# Machine-learning estimates for known or invented materials (not calculations)

Compound & Space group & Functional & Electron work function [eV] \\
\hline
(310)-oriented PaNb$_2$Si$_2$ surface & P4/mbm & ML-r2SCAN & 3.83 \\
(11$\bar{1}$)-oriented Th$_2$Ir$_2$Si surface & C2/c & ML-r2SCAN & 3.18 \\